Approximate values from a learned model.

Y$_3$Au$_3$Al$_8$ in C2/m, no. 12 by ML-r2SCAN meta-GGA -> interband contribution to ε$_2$ at 1.5 eV 29.8
Au(001)/YSi(010) by ML-r2SCAN+rVV10 (remark: this method failed a lab check) -> effective work of adhesion min(W$_{sep}$, 2γ_metal) 2.65 J/m2